# ML estimates for possibly hypothetical materials (not simulated directly)

We ran ML-r²SCAN + SOC on Ca3In2As4 (space group Pnnm) and found that its k-linear conduction-band spin-splitting coefficient is 0.0000 eV Å.